Surrogate-model predictions for possibly hypothetical materials.

| compound | symmetry | method | phonon cut-off frequency ν_max [cm-1] |
|---|---|---|---|
| Mn5Al6Ni8Te3O34 | Aea2, orthorhombic | ML-r2SCAN+U | 828 |
| K2PdF6 | P63mc | ML-r2SCAN | 631 |
| Rb2MnTe2 | Ibam, orthorhombic | ML-r2SCAN+rVV10 | 202 |
| Os3Ba3O | Fd-3m | ML-r2SCAN | 465 |
| Ge7Se12Cl4 | P-4, tetragonal | ML-r2SCAN+rVV10 | 352 |
| Sr3NP | P2_1/c, monoclinic | ML-r2SCAN+rVV10 | 425 |
| SrNb2F12 | C2, monoclinic | ML-r2SCAN+rVV10 | 740 |
| scheelite-type AgReO4 | - | ML-r2SCAN | 968 |
| SnGa2WO8 | Cmmm, orthorhombic | ML-r2SCAN+U | 867 |
| BiGaSSe | I212121 | ML-r2SCAN+rVV10 | 329 |
| Mn3V15Pb7O34 | P1, triclinic | ML-r2SCAN+U | 763 |
| Be2TaN3 | Cmc2_1, orthorhombic | ML-r2SCAN | 1004 |
| Ba3Al3NbSi2O14 | P321 | ML-r2SCAN+U | 1046 |
| Ge6O | P-31m, trigonal | ML-r2SCAN | 535 |
| LiPb2IO6 | Pcca, orthorhombic | ML-r2SCAN | 775 |
| Ag2MgSiSeS3 | Cm, monoclinic | ML-r2SCAN | 534 |
| Ba6Sb3ClF2 | P2, monoclinic | ML-r2SCAN+rVV10 | 264 |
| Hf2ON2 | Cc, monoclinic | ML-r2SCAN | 833 |
| Ba2TeO3 | C2/c, monoclinic | ML-r2SCAN | 667 |
| KCa2(N3)5 | P2/c, monoclinic | ML-r2SCAN | 2285 |
| NaZnGaF6 | P-31c, trigonal | ML-r2SCAN | 552 |
| CuMo2O5 | Cmcm, orthorhombic | ML-r2SCAN+U | 798 |
| Hf3Zr3Sn10O32 | Pbca, orthorhombic | ML-r2SCAN | 800 |
| Be2GeO2(NH2)2 | P21/c | ML-r2SCAN | 3521 |
| Ca2AlCu | Pmmn | ML-r2SCAN | 294 |
| CaSiSe3 | C2/c, monoclinic | ML-r2SCAN | 492 |
| CuMg30SnO32 | P4/mmm, tetragonal | ML-r2SCAN+U | 696 |
| Rb6Sc2TePb12Se2O21 | Pc, monoclinic | ML-r2SCAN | 734 |
| CaNiSnO4 | Imma, orthorhombic | ML-r2SCAN+U | 655 |
| Zn3Ga2S6 | R3, rhombohedral | ML-r2SCAN | 399 |
| BaLaAgO3 | P21/m | ML-r2SCAN | 589 |
| ordered AlP0.5As0.5 | P-4m2, tetragonal | ML-r2SCAN+rVV10 | 470 |